Surrogate-model predictions

Ni(001) on LaAlO3(10−14) (rhombohedral perovskite structure)
functional: ML-r2SCAN+rVV10
remark: this method failed a lab check: a work of adhesion's change between two substrates
ideal work of separation (W_sep): 1.63 J/m2

Al2O3(11−20) (corundum structure) with a Li(110) overlayer
functional: ML-r2SCAN+rVV10
remark: this method failed a lab check: a work of adhesion's change between two substrates
ideal work of separation (W_sep): 1.5 J/m2

SiO2(111) (α-cristobalite structure) with a TiN(001) overlayer
functional: ML-r2SCAN+rVV10
remark: this method failed a lab check: a work of adhesion's change between two substrates
ideal work of separation (W_sep): 1.52 J/m2

tetragonal Pt2Si(112) on rhombohedral Ni3Se2(10-11)
functional: ML-r2SCAN+rVV10
separation work: 1.55 J/m2

Fm-3m ScS(100) on P4/mmm TiAlN2(110) [rock salt (100)]
functional: ML-r2SCAN+rVV10
separation work: 0.8 J/m2

cubic InSb(110) on NaCl-type HoN(100)
functional: ML-r2SCAN+rVV10
separation work: 0.55 J/m2

sulvanite-type Cu3TaTe4(100) on tetragonal PbClF(001)
functional: ML-r2SCAN+rVV10
separation work: 0.48 J/m2

cubic BN(111)A on trigonal SrSb2O6(11-20)
functional: ML-r2SCAN+rVV10
separation work: 2.75 J/m2

hexagonal close-packed Lu(0001) on cubic Laves phase YPt2(110)
functional: ML-r2SCAN+rVV10
separation work: 4 J/m2

anti-ThCr2Si2-type Gd2BiO2(101) on CrB-type NiB(111)
functional: ML-r2SCAN+rVV10
separation work: 1.56 J/m2

TiSi(210) (FeB type) with a TiAl(101) overlayer
functional: ML-r2SCAN+rVV10
remark: this method has passed no lab check, and failed one on pairs that react
ideal work of separation (W_sep): 3.04 J/m2

cubic ScPt(111) on α-Al(110)
functional: ML-r2SCAN+rVV10
separation work: 3.4 J/m2